Surrogate-model predictions

Compound	Symmetry	Case	Theory	Remark	Result
CaF2	Fm-3m	Sn migration by the interstitial mechanism, fluorite-type, charge +2	ML-estimated DFT (r2SCAN)	-	migration barrier 1.86 eV
Al2O3	R-3c	Mo migration by the interstitial mechanism, corundum, charge 0	ML-DFT (r2SCAN)	-	migration barrier 2.72 eV
C (carbon)	Fd-3m	gallium substitutional next to a selenium substitutional (GaC–SeC)	ML-hybrid DFT (HSE06)	shallow levels aren't counted	(0/1-) level relative to the valence band maximum 4.56 eV
anatase titanium dioxide	I4_1/amd	nickel interstitial migration, +3 charge state	estimated hybrid DFT (HSE06)	-	migration barrier 0.92 eV